NaAgTa2O6 (space group C2/m); ML-r2SCAN; conduction-band effective mass: 1.18 m₀
BaSrZr2Cl12 (space group R-3m); ML-r²SCAN+rVV10; conduction-band effective mass: 4.8 m₀